Compound	Symmetry	Case	Theory	Result
CsSrRu4As4	Cmmm, no. 65	-	ML-r2SCAN+rVV10	bulk modulus 63 GPa
Li2ZrO3	Fddd	Li migration by the vacancy mechanism, charge: 2, path: the easiest	ML-r2SCAN on a learned potential's paths	migration barrier 0.53 eV